AuGa on top of Si(001); ML-r2SCAN with HSE06 band edges (remark: this method failed a lab check); n-type Schottky barrier height: 0.67 eV
VPt2 on top of AlGaN2(0001); ML-r2SCAN with HSE06 band edges (remark: this method failed a lab check); n-type Schottky barrier height: 2.10 eV
TiSi2 on top of H-terminated diamond(001); ML-r2SCAN with HSE06 band edges (remark: this method failed a lab check); n-type Schottky barrier height: 4.88 eV
ZrZn on CdS(0001); ML-r2SCAN with HSE06 band edges (remark: this method failed a lab check); n-type Schottky barrier height: -0.20 eV
WIr on Si(001); ML-r2SCAN with HSE06 band edges (remark: this method failed a lab check); n-type Schottky barrier height: 0.60 eV
YZn on top of BP(001); ML-r2SCAN with HSE06 band edges (remark: this method failed a lab check); n-type Schottky barrier height: 0.81 eV
RuSb on top of diamond(001); ML-r2SCAN with HSE06 band edges (remark: this method failed a lab check); n-type Schottky barrier height: 4.47 eV
ZrW2 on top of ZnO(10-10); ML-r2SCAN with HSE06 band edges (remark: this method failed a lab check); n-type Schottky barrier height: -0.18 eV